Estimates for ideal, clean interfaces

Crystal & Theory & Remark & Work of separation [J/m²] \\
\hline
orthorhombic Ag2BaSnS4(010) covered by tetragonal Sr4As2O(110) & ML-estimated r2SCAN+rVV10 & - & 0.6 \\
rhombohedral NaRhO2(10-14) covered by stannite Cu2CdSnTe4(001) & ML-estimated r2SCAN+rVV10 & - & 0.8 \\
orthorhombic KAs(001) covered by trigonal SrMg2Bi2(10-11) & ML-estimated r2SCAN+rVV10 & - & 0.5 \\
hexagonal WC(10-11) covered by rock-salt InTe(111) & ML-estimated r2SCAN+rVV10 & - & 2.1 \\
cubic TaIr3(100) covered by cubic HfW2(110) & ML-estimated r2SCAN+rVV10 & - & 5.6 \\
Fm-3m Rh(111) on P4/nmm LaOBr(001) & ML-estimated r2SCAN+rVV10 & this method failed a lab check: work of separation & 0.5 \\
Fd-3m Si(100) on I4/mmm PbF4(001) & ML-estimated r2SCAN+rVV10 & - & 4 \\
cubic NiMnSb(100) covered by tetragonal CoPt(001) & ML-estimated r2SCAN+rVV10 & - & 4 \\
I4/m Nb4N5(001) on R-3c AlF3(01-12) & ML-estimated r2SCAN+rVV10 & this method failed a lab check: work of separation & 0.9 \\
cubic BaZrO3(100) covered by orthorhombic Nb5B6(010) & ML-estimated r2SCAN+rVV10 & this method failed a lab check: work of separation & 2.1 \\
R32 Ni3Se2(10-11) on Fm-3m PbSe(110) & ML-estimated r2SCAN+rVV10 & this method failed a lab check: work of separation & 0.9 \\
orthorhombic BaMgF4(010) covered by hexagonal Nb3Se4(10-10) & ML-estimated r2SCAN+rVV10 & this method failed a lab check: work of separation & 0.6 \\
CaCu5-type ThIr5(0001) covered by rock-salt HgPo(100) & ML-estimated r2SCAN+rVV10 & - & 2.7 \\
Fm-3m ScSe(100) on Im-3m Cs(110) & ML-estimated r2SCAN+rVV10 & - & 0.4 \\
cubic Ag2O(100) covered by cubic PbSe(110) & ML-estimated r2SCAN+rVV10 & - & 1.2 \\
interface between CuZn(110) and RuO2(101) & ML-estimated r2SCAN+rVV10 & this method has passed no lab check, and failed one on pairs that react & 2 \\